Surrogate-model predictions

When Fm-3m LiI(110) on Fd-3m ZnGa2O4(100) is calculated with ML-predicted r2SCAN+rVV10, the interfacial work of separation is 1.08 J/m^2. When a film of IrGe(101) on InN(10-10) is calculated with ML-predicted r2SCAN+rVV10 (remark: this method failed a lab check: work of separation), the interfacial work of separation is 2.12 J/m^2. We ran ML-predicted r2SCAN+rVV10 on P43212 Y2Ge2O7(001) on P42/ncm AuBr(001) and found that its interfacial work of separation is 0.28 J/m^2. We ran ML-predicted r2SCAN+rVV10 on a film of CaS(100) on Pb2OClF(010) and found that its interfacial work of separation is 0.44 J/m^2. We ran ML-predicted r2SCAN+rVV10 on P4/mmm CuAu(110) on P-31m Ta2N(0001) and found that its interfacial work of separation is 4.45 J/m^2. We ran ML-predicted r2SCAN+rVV10 on Fm-3m Rh(110) on R-3m Ba3P2O8(0001) (remark: this method failed a lab check: work of separation) and found that its interfacial work of separation is 0.79 J/m^2. When a film of Ta3B2(110) on TiIr3(110) is calculated with ML-predicted r2SCAN+rVV10, the interfacial work of separation is 5.68 J/m^2. When a film of Bi2Ru2O7(100) on Co2Si(001) is calculated with ML-predicted r2SCAN+rVV10, the interfacial work of separation is 2.22 J/m^2.